Machine-learning estimates, not calculations

monoclinic hafnium(IV) oxide, Fe_Hf–Mg_Hf pair
functional: surrogate DFT-HSE06
association energy (positive means attraction) for neutral pair from neutral constituents: 0.7 eV

rutile germanium(IV) oxide [P42/mnm, no. 136], Nb_Ge–V_O pair
functional: ML-DFT-HSE06
association energy (positive means attraction) for neutral pair from neutral constituents: 0.36 eV

wurtzite ZnO [P63mc], Ag on Zn's site next to P on Zn's site
functional: ML-estimated DFT-HSE06
association energy (positive means attraction) for Ag_Zn⁻¹ + P_Zn⁺¹ ⇌ (Ag_Zn-P_Zn)⁰: 0.87 eV

monoclinic zirconium(IV) oxide, P_O–Ta_Zr pair
functional: estimated DFT-HSE06
association energy (positive means attraction) for P_O⁺⁵ + Ta_Zr⁺¹ ⇌ (P_O-Ta_Zr)⁺⁶: -0.68 eV

sapphire (aluminum(III) oxide), Li_Al–Fe_i pair
functional: ML-predicted DFT-HSE06
association energy (positive means attraction) for Li_Al⁻² + Fe_i⁰ ⇌ (Li_Al-Fe_i)⁻²: 0.37 eV

α-gallium mononitride, Hf_Ga–Zn_Ga pair
functional: ML-predicted DFT-HSE06
association energy (positive means attraction) for Fermi energy at mid-gap: 0.57 eV

2H-MoS2 [P63/mmc], Nb on Mo's site next to a vacancy of Mo
functional: ML-estimated DFT-HSE06
association energy (positive means attraction) for neutral pair from neutral constituents: 0.34 eV

3C-carborundum [F-43m, no. 216], B_Si–S_C pair
functional: ML-predicted DFT-HSE06
association energy (positive means attraction) for Fermi energy at the valence band edge: 1.7 eV

2H-tungsten(IV) selenide, Re_W–Na_i pair
functional: ML-DFT-HSE06
association energy (positive means attraction) for neutral pair from neutral constituents: 0.44 eV

2H-tungsten(IV) sulfide, N_S–Zn_W pair
functional: ML-estimated DFT-HSE06
association energy (positive means attraction) for neutral pair from neutral constituents: 0.21 eV

c-diindium trioxide, H_i–Na_i pair
functional: estimated DFT-HSE06
association energy (positive means attraction) for neutral pair from neutral constituents: -0.21 eV

sinoite (disilicon dinitride oxide), Sr_Si–Fe_i pair
functional: estimated DFT-HSE06
association energy (positive means attraction) for neutral pair from neutral constituents: 3.85 eV

beta-trisilicon tetranitride, C_Si–Li_i pair
functional: surrogate DFT-HSE06
association energy (positive means attraction) for neutral pair from neutral constituents: 2.87 eV

zinc blende gallium monoarsenide [F-43m, no. 216], Al_Ga–Te_As pair
functional: surrogate DFT-HSE06
association energy (positive means attraction) for Al_Ga⁰ + Te_As⁺¹ ⇌ (Al_Ga-Te_As)⁺¹: -0.01 eV

monoclinic ordered Hf0.5Zr0.5O2 [Pc, no. 7], B_Zr–La_Zr pair, an ordered alloy
functional: ML-predicted DFT-HSE06
association energy (positive means attraction) for Fermi energy at the conduction band edge: 0.07 eV

wurtzite AlN [P63mc], Ca on Al's site next to P on N's site
functional: estimated DFT-HSE06
association energy (positive means attraction) for Ca_Al⁺¹ + P_N⁺³ ⇌ (Ca_Al-P_N)⁺⁴: 2.81 eV

cubic cadmium(II) telluride, Ga_Cd–I_Te pair
functional: ML-DFT-HSE06
association energy (positive means attraction) for Ga_Cd⁺¹ + I_Te⁺¹ ⇌ (Ga_Cd-I_Te)⁺²: -0.35 eV

zinc blende aluminium arsenide [F-43m, no. 216], Nb_Al–Li_i pair
functional: estimated DFT-HSE06
association energy (positive means attraction) for Nb_Al⁺¹ + Li_i⁺¹ ⇌ (Nb_Al-Li_i)⁺²: -0.2 eV

diamond cubic elemental silicon, substitutional Al atom complexed with a substitutional vanadium atom
functional: ML-estimated DFT-HSE06
association energy (positive means attraction) for Al_Si⁻¹ + vanadium_Si⁺¹ ⇌ (Al_Si-vanadium_Si)⁰: 0.86 eV

diamond-cubic germanium [Fd-3m, no. 227], Ga_Ge–Sb_Ge pair
functional: ML-DFT-HSE06
association energy (positive means attraction) for Ga_Ge⁻¹ + Sb_Ge⁺¹ ⇌ (Ga_Ge-Sb_Ge)⁰: 0.44 eV

c-boron nitride, Na_i–Ni_i pair
functional: estimated DFT-HSE06
association energy (positive means attraction) for Na_i⁺¹ + Ni_i⁺¹ ⇌ (Na_i-Ni_i)⁺²: -0.53 eV

rutile tin(IV) oxide [P42/mnm, no. 136], As_O–F_O pair
functional: ML-DFT-HSE06
association energy (positive means attraction) for As_O⁺⁵ + F_O⁺¹ ⇌ (As_O-F_O)⁺⁶: -1.18 eV

zinc-blende GaSb [F-43m], Cl on Sb's site next to interstitial K
functional: ML-DFT-HSE06
association energy (positive means attraction) for Fermi energy at the valence band edge: -0.27 eV

rhombohedral LaAlO3 [R-3c], Mo on Al's site next to Zn on Al's site
functional: surrogate DFT-HSE06
association energy (positive means attraction) for neutral pair from neutral constituents: 3.63 eV

zinc blende gallium monophosphide [F-43m, no. 216], Hf_Ga–Y_Ga pair
functional: ML-estimated DFT-HSE06
association energy (positive means attraction) for neutral pair from neutral constituents: 0.04 eV

monoclinic gallium sesquioxide, Na_Ga–Zn_Ga pair
functional: surrogate DFT-HSE06
association energy (positive means attraction) for Na_Ga⁰ + Zn_Ga⁰ ⇌ (Na_Ga-Zn_Ga)⁰: 0.75 eV

CaF2 [Fm-3m], Hf on Ca's site next to Ti on Ca's site
functional: surrogate DFT-HSE06
association energy (positive means attraction) for neutral pair from neutral constituents: 0.58 eV

zinc blende ZnTe, F_Te–Be_i pair
functional: surrogate DFT-HSE06
association energy (positive means attraction) for F_Te⁻¹ + Be_i⁰ ⇌ (F_Te-Be_i)⁻¹: 0.97 eV

tetragonal hafnium(IV) silicate [I41/amd, no. 141], Mn_Hf–H_i pair
functional: ML-predicted DFT-HSE06
association energy (positive means attraction) for Mn_Hf⁻³ + H_i⁻¹ ⇌ (Mn_Hf-H_i)⁻⁴: -0.75 eV

cubic diamond (carbon), Ag_C–C_i pair
functional: estimated DFT-HSE06
association energy (positive means attraction) for Ag_C⁻² + C_i⁰ ⇌ (Ag_C-C_i)⁻²: 3.52 eV

monoclinic indium gallium zinc oxide [P2/m, no. 10], Sc_Ga–Sc_Zn pair, an ordered alloy
functional: ML-estimated DFT-HSE06
association energy (positive means attraction) for Sc_Ga⁰ + Sc_Zn⁺¹ ⇌ (Sc_Ga-Sc_Zn)⁺¹: 0.11 eV